Learned estimates of DFT results for materials that may not exist (not first-principles results).

At the ML-r²SCAN level, orthorhombic AgFe3In13Ti4Ca3 (Amm2) shows a mean interband ε2 from 800 to 2500 nm of 42.9.
At the ML-r²SCAN level, tetragonal Ga13Zn5Zr2Y2 (P4/mmm) shows a mean interband ε2 from 800 to 2500 nm of 46.7.
At the ML-r²SCAN level, tetragonal Ag2In2Mn6Zr3Ca3 (I4mm) shows a mean interband ε2 from 800 to 2500 nm of 36.1.
According to ML-r²SCAN, rhombohedral Rh8Mn3MgN4 (R3m) has a mean interband ε2 from 800 to 2500 nm of 52.2.
According to ML-r²SCAN, Zr3Mn2Al (P6/mmm) has a mean interband ε2 from 800 to 2500 nm of 44.6.
At the ML-r²SCAN level, Au2Ag4Sn3Ge (P-4m2) shows a mean interband ε2 from 800 to 2500 nm of 52.3.
At the ML-r²SCAN+rVV10 level, BaSb2 (P21/m) shows a mean interband ε2 from 800 to 2500 nm of 10.1.
According to ML-r²SCAN, orthorhombic Au7Pd8NiMg4 (Immm) has a mean interband ε2 from 800 to 2500 nm of 41.1.
According to ML-r²SCAN, tetragonal Al2Zn9La (I4_1/amd) has a mean interband ε2 from 800 to 2500 nm of 67.1.
At the ML-r²SCAN level, monoclinic La6As3TeSe2 (C2/m) shows a mean interband ε2 from 800 to 2500 nm of 1.8.
According to ML-r²SCAN, YbZr12Ta2B4Rh11 (Pbam) has a mean interband ε2 from 800 to 2500 nm of 42.8.
At the ML-r²SCAN level, hexagonal In2EuP2 (P6_3/mmc) shows a mean interband ε2 from 800 to 2500 nm of 4.8.